{"formula": "Y2Te3", "sg": "Pnma", "xc": "ML-DFT (r2SCAN)", "high-frequency dielectric constant": 11}
{"formula": "BaSrGa₂Se₅", "sg": "Pbca, orthorhombic", "xc": "ML-DFT (r2SCAN)", "ε∞ (r2SCAN)": 5.8}
{"formula": "Sc₂SbS₅", "sg": "P1̄, triclinic", "xc": "ML-DFT (r2SCAN)", "ε∞ (r2SCAN)": 8}
{"formula": "potassium aluminium hydride (KAlH₄)", "sg": "Pnma, orthorhombic", "xc": "ML-DFT (r2SCAN)", "high-frequency dielectric constant": 2.5}
{"formula": "Rb2NiPd2O6", "sg": "C2/m", "xc": "ML-hybrid DFT (HSE06)", "high-frequency dielectric constant": 4.9}
{"formula": "Ba4Sb2S", "sg": "I-42d", "xc": "ML-hybrid DFT (HSE06)", "high-frequency dielectric constant": 7.7}
{"formula": "C₆H₆LiNO₄", "sg": "P2₁/c, monoclinic", "xc": "ML-HSE06, on the structure from r²SCAN+rVV10", "HSE06 electronic dielectric constant": 2.7}
{"formula": "mercury(II) tungstate (HgWO₄)", "sg": "P2₁/c, monoclinic", "xc": "ML-hybrid DFT (HSE06)", "high-frequency dielectric constant": 4.8}
{"formula": "InAl₃Te₄", "sg": "R3m, rhombohedral", "xc": "ML-DFT (r2SCAN)", "ε∞ (r2SCAN)": 7.4}
{"formula": "MoTeSe", "sg": "P63mc", "xc": "ML-DFT (r2SCAN)", "ε∞ (r2SCAN)": 15}
{"formula": "Na₃Ti₂Tl₃SO₆", "sg": "P2₁/m, monoclinic", "xc": "ML-DFT (r2SCAN)", "ε∞ (r2SCAN)": 4.6}
{"formula": "Lu2FeS4", "sg": "Fd-3m", "xc": "ML-hybrid DFT (HSE06)", "high-frequency dielectric constant": 5.7}
{"formula": "CaNiO₂", "sg": "P3m1, trigonal", "xc": "ML-DFT (r2SCAN)", "high-frequency dielectric constant": 4.6}
{"formula": "lithium magnesium borate (LiMgBO₃)", "sg": "P1̄, triclinic", "xc": "ML-hybrid DFT (HSE06)", "high-frequency dielectric constant": 2.5}
{"formula": "K₃Rb₆Si₄Ag₁₁P₁₂", "sg": "C2/c, monoclinic", "xc": "ML-DFT (r2SCAN)", "ε∞ (r2SCAN)": 7.4}
{"formula": "Rh(SeO₄)F", "sg": "I4/mmm, tetragonal", "xc": "ML-DFT (r2SCAN)", "high-frequency dielectric constant": 4.8}
{"formula": "K₁₂Ti₁₁RuS₃₀", "sg": "P1, triclinic", "xc": "ML-r²SCAN and r²SCAN+rVV10", "high-frequency dielectric constant": 6.2}
{"formula": "YAgSnS₃", "sg": "Pm, monoclinic", "xc": "ML-DFT (r2SCAN)", "ε∞ (r2SCAN)": 8}
{"formula": "Dy₂MgSnO₆", "sg": "P2₁/c, monoclinic", "xc": "ML-DFT (r2SCAN)", "ε∞ (r2SCAN)": 3.9}
{"formula": "HoCd₂NbO₆", "sg": "R3̄m, rhombohedral", "xc": "ML-hybrid DFT (HSE06)", "high-frequency dielectric constant": 4.5}
{"formula": "K₈Ti₃NbF₂₄", "sg": "P6̄2m, hexagonal", "xc": "ML-hybrid DFT (HSE06)", "high-frequency dielectric constant": 2.1}
{"formula": "BaHf(AsO₄)₂", "sg": "C2/m, monoclinic", "xc": "ML-r²SCAN and HSE06", "high-frequency dielectric constant": 2.9}
{"formula": "Na2Pd3S4", "sg": "Fddd", "xc": "ML-HSE06, on the structure from r²SCAN+rVV10", "HSE06 electronic dielectric constant": 7.1}
{"formula": "Y₄HfNb₂O₁₂", "sg": "C2/m, monoclinic", "xc": "ML-r²SCAN and HSE06", "high-frequency dielectric constant": 4.6}